Calculated results with some random noise added

TiO2, S substituting O and migrating via a O vacancy [+2], rutile
functional: approximate r2SCAN
long-range migration barrier (within the (0 0 1) plane): 1.43 eV

β-Si3N4, extra O atom between lattice sites and C on the N sublattice on neighbouring sites
functional: approximate HSE06
pair binding energy for a Fermi level at the valence band's top: 2.4 eV

Ga2O3 in C2/m, vacancy-mediated Y diffusion, β-phase, on Ga's site, paired with a vacancy of Ga, charge -3
functional: approximate HSE06
remark: r2SCAN's barrier changed by +0.34 eV from the smaller supercell to the larger, so it may not be converged in the cell's size; In r2SCAN a form with the empty site further from the guest, or the host further rearranged, lies up to 0.2 eV below the lowest compact form
diffusion barrier (along [0 1 0]): 2.18 eV

bulk 2H-WSe2, Pt_i with charge 0
functional: approximate r2SCAN
migration energy (within the (0 0 1) plane): 1.62 eV

silicon, complex of Ge at a Si site and an extra, interstitial Ni atom
functional: approximate HSE06
remark: Ge_Si–Ni_i(+1) is lower with its parts further apart; Ge_Si–Ni_i(0) is lower with its parts further apart
+1/0 thermodynamic level (from VBM): -0.62 eV

La2O3 in P-3m1, diffusing F interstitials carrying total charge -1, hexagonal
functional: approximate r2SCAN
diffusion barrier (within the (0 0 1) plane): 1.64 eV

rock-salt MgO, Li_Mg-N_O pair
functional: approximate HSE06
transition level above valence band (-1/-2): 3.11 eV

HfZrO4 in Pc, La replacing a Zr atom paired with a H_i interstitial, an ordered alloy
functional: approximate HSE06
binding energy (positive if they attract) (La_Zr(0) + H_i(+1) → La_Zr–H_i(+1)): 0.42 eV